Values estimated by a neural network for possibly hypothetical materials (not first-principles results):

* C10H8N2Bi4S (P-1): ML-r2SCAN+rVV10 shifted to the HSE06 gap Abbe number 7.6
* TiMnGaO (P63mc): ML-r2SCAN meta-GGA C_abs/V of a small sphere in water (400–700 nm) 14.5 μm²/μm³
* AgGe6Al4 (I-42m): ML-r2SCAN meta-GGA mean atomic volume 22.0 Å3/atom
* Hf8Sc2Pd5Pt5 (I212121): ML-r2SCAN meta-GGA ρλ 26.1 ×10⁻¹⁶ Ω m²
* Mn2(AsO4)(As2O7) (P-1): ML-r2SCAN+U pressure derivative of the band gap 20 meV/GPa
* BaCaMgGa (F-43m): ML-r2SCAN meta-GGA reflectance at a wavelength of 650 nm 60.4 %
* Sc2AuRu5B2 (P4/mbm): ML-r2SCAN meta-GGA hyperbolic window width 0.000 eV
* MgCr18Ga2Pt17Rh3 (Immm): ML-r2SCAN meta-GGA electronic density of states at the Fermi level N(E_F) 0.65 per eV per atom
* Ti2Rh3 (I4/mmm): ML-r2SCAN meta-GGA ν 0.394
* K2PbAs2O6 (C2/m): ML-r2SCAN shifted to the HSE06 gap birefringence value (Δn) at λ = 589 nm 0.129
* KNa2BN2 (P2/m): ML-r2SCAN meta-GGA DOS effective mass m*_DOS (holes) 5.7 m_e
* Sc5Al2In5Pt6 (P21212): ML-r2SCAN meta-GGA lowest plasmon frequency 13.2 eV